Estimated by a model fitted to DFT

baddeleyite (O₂Zr), defect pair of an iron-for-zirconium substitution and fluorine at an interstitial site
functional: ML-HSE06
remark: shallow levels aren't counted
Ec − ε(2+/1+): 5.07 eV

monoclinic HfO₂ in P2₁/c, defect pair of a tantalum-for-hafnium substitution and copper at an interstitial site
functional: ML-estimated HSE06
remark: shallow levels aren't counted
Ec − ε(1-/2-): 0.26 eV

AsGa, defect pair of a magnesium-for-gallium substitution and carbon at an interstitial site
functional: ML-estimated HSE06
remark: shallow levels aren't counted
Ec − ε(0/1-): 0.75 eV

OZn, defect pair of a zinc vacancy defect and chlorine at an interstitial site
functional: ML-predicted HSE06
remark: shallow levels aren't counted
Ec − ε(1+/0): 2.16 eV

zinc-blende InP in F-43m, Fe on In's site next to P on In's site
functional: surrogate HSE06
remark: shallow levels aren't counted
Ec − ε(2+/1+): 1.23 eV

cubic O₃Y₂ in Ia3̄, defect pair of a tin-for-yttrium substitution and hydrogen at an interstitial site
functional: ML-predicted HSE06
remark: shallow levels aren't counted
Ec − ε(0/2-): 1.28 eV

α-Al₂O₃, defect pair of a sulfur-for-oxygen substitution and a scandium-for-aluminum substitution
functional: ML-HSE06
remark: shallow levels aren't counted
Ec − ε(4+/2+): 7.44 eV

fluorite CaF₂, defect pair of a lithium-for-calcium substitution and a titanium-for-calcium substitution
functional: ML-HSE06
remark: shallow levels aren't counted
Ec − ε(1-/2-): 0.11 eV